Predictions of a model fitted to DFT for known or invented materials:

[ML-r2SCAN+rVV10] Ba3Si2P2 (space group P21/m): universal anisotropy factor A_U = 0.65
[ML-r2SCAN meta-GGA] TlSr2IO6 (space group R3, No. 146): universal anisotropy factor A_U = 1.72
[ML-r2SCAN+rVV10] Na2Y2Ge4Se13 (space group P-3, No. 147): universal anisotropy factor A_U = 1.17
[ML-r2SCAN meta-GGA] LaPdPtAu (space group R3m, No. 160): universal anisotropy factor A_U = 0.50
[ML-r2SCAN+U] Sr3CoScO6 (space group R-3c, No. 167): universal anisotropy factor A_U = 0.234
[ML-r2SCAN meta-GGA] Sc5Ru4Zn (space group P4/mmm, No. 123): universal anisotropy factor A_U = 0.37
[ML-r2SCAN meta-GGA] YFe8O7 (space group Cmmm): universal anisotropy factor A_U = 0.93
[ML-r2SCAN meta-GGA] Sc2AgSn3 (space group C2/c, No. 15): universal anisotropy factor A_U = 0.82
[ML-r2SCAN meta-GGA] CoRh2Pt (space group P4mm): universal anisotropy factor A_U = 0.45
[ML-r2SCAN meta-GGA] Pr2Te3S12 (space group C2/c): universal anisotropy factor A_U = 1.33
[ML-r2SCAN+rVV10] SnSeO4 (space group Pnma, No. 62): universal anisotropy factor A_U = 1.55
[ML-r2SCAN meta-GGA] MnAl11Fe7Pt (space group P-3m1, No. 164): universal anisotropy factor A_U = 1.01
[ML-r2SCAN meta-GGA] YAgOSe (space group Pcca, No. 54): universal anisotropy factor A_U = 0.87
[ML-r2SCAN meta-GGA] U12MnNi3Sn12Ru8 (space group P-62m, No. 189): universal anisotropy factor A_U = 0.090
[ML-r2SCAN meta-GGA] ScAg4Zn6 (space group P-6m2): universal anisotropy factor A_U = 2.47
[ML-r2SCAN meta-GGA] Tc3Mn3Sn2 (space group R-3c, No. 167): universal anisotropy factor A_U = 1.09
[ML-r2SCAN meta-GGA] CaLa3Pd8 (space group R3m, No. 160): universal anisotropy factor A_U = 0.37
[ML-r2SCAN meta-GGA] Sc2Ti3Co4 (space group C2/m): universal anisotropy factor A_U = 0.53
[ML-r2SCAN+rVV10] C14H16Cl2N2O6 (space group P4/nmm): universal anisotropy factor A_U = 3.7
[ML-r2SCAN meta-GGA] Hf5In4Al (space group P4/mmm, No. 123): universal anisotropy factor A_U = 0.62
[ML-r2SCAN meta-GGA] TiTa4VW4 (space group R-3m, No. 166): universal anisotropy factor A_U = 0.087
[ML-r2SCAN+U] SrCr(PO4)2 (space group C2/m): universal anisotropy factor A_U = 0.80
[ML-r2SCAN meta-GGA] La2PdPt3Zn4 (space group P-4m2, No. 115): universal anisotropy factor A_U = 0.64
[ML-r2SCAN meta-GGA] Bi3K3Al8 (space group C2/m, No. 12): universal anisotropy factor A_U = 0.73